* KFe(HPO3)2 in P6_3mc: ML-HSE06 optical permittivity ε_opt 2.8
* BeBr2 (beryllium dibromide) in Pa-3: ML-PBE0 optical permittivity ε_opt 2.9
* CuBe2BS4 in Pmc2_1: ML-r2SCAN optical permittivity ε_opt 6.1
* VN2O7 in P2_1: ML-r²SCAN+U and HSE06 optical permittivity ε_opt 2.9
* BaNbAsO6 in P6_3/m: ML-r2SCAN optical permittivity ε_opt 3.7
* Pr2MgGeO6 in P21/c: ML-HSE06 optical permittivity ε_opt 4.0
* MgNiZrO4 in P1: ML-r²SCAN0 optical permittivity ε_opt 3.7
* HgTi4O9 in Pmmn: ML-r²SCANh optical permittivity ε_opt 5.0
* Lu2MoO6 in Cmmm: ML-HSE06 optical permittivity ε_opt 4.4
* Na3LiAg4F8 in P-1: ML-r²SCANh optical permittivity ε_opt 2.7
* Li3TaO4 (trilithium tantalate) in P2/c: ML-r2SCAN optical permittivity ε_opt 3.6
* ZnAl2S4 in P1: ML-HSE06 optical permittivity ε_opt 4.6